ML-r2SCAN predicts that tetragonal V9Ru3Au4 (space group P4mm, No. 99) has a predicted E_gap of 0.00 eV.
an ML model of the study of adsorption in HSE06 (starting from r2SCAN's structures) gives orthorhombic Y2Zn (110) (space group Ibam, No. 72) a Cl adsorption energy (HSE06) of -3.14 eV.
ML-r2SCAN+rVV10 with HSE06 band edges predicts that tin(110) [I4_1/amd] on top of Li2AgSb(100) [F-43m] (remark: this method failed a lab check) has a Schottky barrier height for electrons of 1.08 eV.
ML-r2SCAN with HSE06 band edges predicts that a S-site vacancy in monoclinic Sc2InS4 (space group C2/m, No. 12) (in the growth regime where the defect forms most readily) (remark: further charges may be stable) has a formation energy with the Fermi level at midgap of 1.89 eV.